ML estimates for real and hypothetical materials (not simulated directly).

| Crystal | Functional | ΦBn [eV] |
|---|---|---|
| Bi(0001) on CaCO3(10−14) (calcite structure) | ML-r2SCAN+rVV10 with HSE06 band edges | 3.75 |
| Cd (0001)/Si2N2O (110) (sinoite structure) interface | ML-r2SCAN+rVV10 with HSE06 band edges | 4.12 |
| Pt(001) on YAlO3(001) (orthorhombic perovskite structure) | ML-r2SCAN+rVV10 with HSE06 band edges | 4.24 |
| V (110)/Ga2O3 (100) (β-gallia structure) interface | ML-r2SCAN+rVV10 with HSE06 band edges | 0.11 |
| Nb (110)/LaPO4 (001) (monazite structure) interface | ML-r2SCAN+rVV10 with HSE06 band edges | 2.55 |
| Pd (111)/CuAlO2 (01−12) (delafossite structure) interface | ML-r2SCAN+rVV10 with HSE06 band edges | 2.07 |
| Cu (111)/Sn-ended CaSnO3 (010) (orthorhombic perovskite structure) interface | ML-r2SCAN+rVV10 with HSE06 band edges | 1.44 |
| Ag (111)/Ga2O3 (01−12) (corundum structure) interface | ML-r2SCAN+rVV10 with HSE06 band edges | 1.36 |